Machine-learning estimates, not calculations

Crystal & Theory & Remark & Work of separation (WoS) [J/m^2] \\
\hline
cubic Cs$_2$PbCl$_6$(100) covered by D03 LaMg$_3$(100) & ML-estimated r²SCAN+rVV10 & this method failed a lab check: work of separation & 1.97 \\
cubic NaF(100) covered by cubic NbC(100) & ML-estimated r²SCAN+rVV10 & this method failed a lab check: work of separation & 1.03 \\